# Neural-network predictions for materials that may not exist (not calculations)

2L-BiSe2O5(OH) by ML-r2SCAN+rVV10 (remark: this method failed a lab check) => ideal work of separation 0.300 J/m2